Surrogate-model predictions

## diamond-cubic C, migration of the Fe interstitial, neutral
ML-r2SCAN meta-GGA results
migration barrier: 1.66 eV

## wurtzite GaN (P63mc, #186), P_N–K_i complex
surrogate HSE06 hybrid DFT results
binding energy of the complex (P_N^× + K_i^• → (P_N-K_i)^•, energy released on pairing): 0.18 eV

## alpha-quartz SiO2, Mg_Si–Na_i complex
ML-HSE06 hybrid DFT results
binding energy of the complex (Fermi energy at mid-gap, energy released on pairing): 2.6 eV

## monoclinic HfO2 (P21/c), Be on Hf's site next to La on Hf's site
estimated HSE06 hybrid DFT results
remark: shallow levels aren't counted
ε(0/1+) − Ev: 0.49 eV

## Si-I, Cd_Si–F_i complex
ML-predicted HSE06 hybrid DFT results
binding energy of the complex (Cd_Si′′ + F_i^• → (Cd_Si-F_i)′, energy released on pairing): 1.36 eV

## 4H-SiC (P63mc), As on Si's site next to Br on Si's site
ML-predicted HSE06 hybrid DFT results
binding energy of the complex (neutral defects, energy released on pairing): 1.27 eV

## ordered Hf0.5Zr0.5O2 (Pc, #7), Ti_Hf–W_Hf complex, chemically ordered alloy
ML-estimated HSE06 hybrid DFT results
binding energy of the complex (Ti_Hf^• + W_Hf^•• → (Ti_Hf-W_Hf)^•••, energy released on pairing): 0.05 eV

## monoclinic ZrO2 (P21/c), Ta on Zr's site next to interstitial Cl
estimated HSE06 hybrid DFT results
binding energy of the complex (Fermi energy at mid-gap, energy released on pairing): 0.06 eV

## rhombohedral LaAlO3 (R-3c, #167), Nb_Al–Zn_La complex
ML-HSE06 hybrid DFT results
binding energy of the complex (Nb_Al^•• + Zn_La^• → (Nb_Al-Zn_La)^•••, energy released on pairing): 0.24 eV

## wurtzite BeO (P63mc), Ti on Be's site next to a vacancy of Be
ML-predicted HSE06 hybrid DFT results
remark: shallow levels aren't counted
ε(2−/1−) − Ev: 6.74 eV

## cassiterite (SnO2), C_i–Fe_i complex
surrogate HSE06 hybrid DFT results
remark: shallow levels aren't counted
ε(4+/6+) − Ev: 0.96 eV

## h-BN (P63/mmc, #194), Lu_B–Nb_B complex
ML-estimated HSE06 hybrid DFT results
binding energy of the complex (Lu_B′ + Nb_B′ → (Lu_B-Nb_B)′′, energy released on pairing): 1.33 eV

## alpha-Al2O3 (R-3c, #167), Ca_Al–Sn_Al complex
ML-predicted HSE06 hybrid DFT results
binding energy of the complex (neutral defects, energy released on pairing): 5.57 eV

## zinc-blende CdTe, Mg_Cd–Nb_Cd complex
ML-estimated HSE06 hybrid DFT results
remark: shallow levels aren't counted
Ec − ε(0/1+): 0.1 eV

## ZrSiO4 (I41/amd), Ca on Zr's site next to interstitial Mn
ML-predicted HSE06 hybrid DFT results
binding energy of the complex (Ca_Zr′′ + Mn_i^•••• → (Ca_Zr-Mn_i)^••, energy released on pairing): 3.36 eV

## ordered zinc-blende Si0.5Ge0.5, migration of the Co interstitial, +1 charge state
estimated r2SCAN meta-GGA results
migration barrier: 0.56 eV

## Cu2O (Pn-3m, #224), N_O–S_O complex
ML-predicted HSE06 hybrid DFT results
remark: shallow levels aren't counted
ε(1−/0) − Ev: 0.83 eV

## beta-Ga2O3 (C2/m, #12), Ta_Ga–Cu_i complex
estimated HSE06 hybrid DFT results
remark: shallow levels aren't counted
Ec − ε(1−/1+): 0.05 eV

## zinc-blende GaP, F–vacancy pair moving on the P sublattice, +3 charge state
ML-predicted r2SCAN meta-GGA results
migration barrier: 2.41 eV

## zinc-blende GaAs (F-43m), Mo on Ga's site next to a vacancy of Ga
ML-HSE06 hybrid DFT results
remark: shallow levels aren't counted
ε(2−/1−) − Ev: 0.88 eV

## diamond-cubic Ge (Fd-3m, #227), Bi_Ge–Te_Ge complex
surrogate HSE06 hybrid DFT results
binding energy of the complex (Bi_Ge^• + Te_Ge^•• → (Bi_Ge-Te_Ge)^•••, energy released on pairing): -0.69 eV

## zinc-blende InP, Sn_In–N_i complex
ML-predicted HSE06 hybrid DFT results
binding energy of the complex (Sn_In^• + N_i′ → (Sn_In-N_i)^×, energy released on pairing): 0.68 eV

## WC-type TaN, Lu–vacancy pair moving on the Ta sublattice
estimated r2SCAN meta-GGA results
migration barrier: 4.14 eV

## alpha-SnO (P4/nmm), Na on Sn's site next to interstitial Cr
ML-HSE06 hybrid DFT results
binding energy of the complex (neutral defects, energy released on pairing): 1.39 eV

## molybdenite (MoS2) (P63/mmc, #194), Al_Mo–W_Mo complex
estimated HSE06 hybrid DFT results
remark: shallow levels aren't counted
Ec − ε(3−/2−): 0.37 eV

## hexagonal La2O3 (P-3m1, #164), V_O–Mn_i complex
ML-estimated HSE06 hybrid DFT results
remark: shallow levels aren't counted
ε(1+/2+) − Ev: 3.67 eV

## bulk 2H-WS2, migration of the Si interstitial, neutral
ML-estimated r2SCAN meta-GGA results
migration barrier: 1.11 eV

## orthorhombic NiSi, Sn–vacancy pair moving on the Si sublattice
surrogate r2SCAN meta-GGA results
migration barrier: 1.87 eV

## tetragonal SrTiO3 (I4/mcm, #140), Al_Ti–Ca_Sr complex
surrogate HSE06 hybrid DFT results
binding energy of the complex (Al_Ti^• + Ca_Sr^× → (Al_Ti-Ca_Sr)^•, energy released on pairing): -0.01 eV

## wurtzite AlN, Ca_Al–Sn_Al complex
ML-predicted HSE06 hybrid DFT results
binding energy of the complex (Fermi energy at the valence band edge, energy released on pairing): -0.2 eV

## sinoite (Si2N2O), Ga_Si–In_Si complex
ML-estimated HSE06 hybrid DFT results
binding energy of the complex (Ga_Si′ + In_Si^× → (Ga_Si-In_Si)′, energy released on pairing): 0.24 eV

## β-Si3N4, B_Si–Ga_Si complex
ML-predicted HSE06 hybrid DFT results
remark: shallow levels aren't counted
ε(1−/0) − Ev: 0.88 eV